| compound | functional | remark | density [g/cm3] |
|---|---|---|---|
| melt-quenched amorphous Zr0.52La0.35Ti0.13Ox | ML-r2SCAN+rVV10 | a learned potential made the glass | 5.6 |
| melt-quenched amorphous Ge–Te–Se–S (27 at.% Ge, 22 at.% Te, 34 at.% Se and 17 at.% S) | ML-r2SCAN+rVV10 | a learned potential made the glass | 4.2 |
| amorphous Ge71Mg21B8 oxide | ML-r2SCAN+rVV10 | a learned potential made the glass | 3.9 |
| melt-quenched amorphous Si-P-O-N (cation ratio Si:P = 85:15, N/(N+O) = 0.36) | ML-r2SCAN+rVV10 | a learned potential made the glass | 2.6 |
| melt-quenched amorphous Ge–Sb–Se–S (16 at.% Ge, 27 at.% Sb, 13 at.% Se and 44 at.% S) | ML-r2SCAN+rVV10 | a learned potential made the glass | 4.0 |
| melt-quenched amorphous Si-Zr-B-O-N (cation ratio Si:Zr:B = 72:20:8, N/(N+O) = 0.16) | ML-r2SCAN+rVV10 | a learned potential made the glass | 2.9 |
| melt-quenched amorphous TaMgOx (Ta:Mg = 83:17) | ML-r2SCAN+rVV10 | a learned potential made the glass | 7.3 |
| a-Ni–Fe–Si (70 at.% Ni, 5 at.% Fe and 25 at.% Si) | ML-DFT (r2SCAN) | a learned potential made the glass | 7.8 |